Estimates, from a fitted model

Columns: ML-estimated forbidden gap [eV]; ML-estimated static dielectric constant
ScSr₀.₇Cu₀.₃Eu₀.₀₁O₂ | 2.2 15.6
Cu₂ZnSn₀.₁Ge₀.₉Se₄ | 1.3 12.0
EuMnTeO | 1.6 13.6
FeCsSb6 | 0.52 24.3
Li2Rb2SO5 | 6.7 6.9
Rb₃.₈Cs₀.₂CuBi₂Cl₁₂ | 2.0 8.5
SrRbAsS₄ | 2.9 9.3
Cr₄SiO₈ | 3.3 9.8
InCeO₃ | 2.7 21.2
Sn₀.₃₇Ge₀.₆₃Se | 1.0 26.6
Cs2AgBi0.09Sb0.91I6 | 1.7 14.2
MgSc₃SiAg₅S₁₀ | 2.1 15.1
RbSbS₂O₈ | 4.6 11.9
I₄K₄Si₁₉ | 1.7 11.3
Lu₄Si₃S₁₂ | 3.2 10.1
Sr₂AlAsIrO₇ | 2.7 9.6
AgSc₂YS₄Cl₂ | 2.4 13.6
RbNdTe₂O₆ | 3.5 12.5
Mo₀.₈₂W₀.₁₈S₀.₂₉Se₁.₇₁ | 1.6 13.6
AsAu | 0.74 17.4
CdBa₂Te₅ | 1.1 14.5
NiSbPH₄O₄ | 3.2 6.8
Gd1.99Lu0.01O2S | 4.6 14.7
F₂Pb₂S₉Ti₄ | 1.2 72
Mg₂Sr₂As₂O | 1.6 17.8
Ba3BiF4InS4 | 2.2 19.7
NdO₆RbSe₂ | 4.6 9.4
NdY3S6 | 2.3 17.2
Ca₄.₇₅Zn₀.₂₅P₃O₁₂Cl | 7.0 9.9
Tl₂In₂Te₀.₁Se₀.₉S₃ (space group C2/c, #15) | 2.2 27.6
RbLi3SeO5 | 5.0 7.0
Ni₁₁CuO₁₆ | 1.2 11.2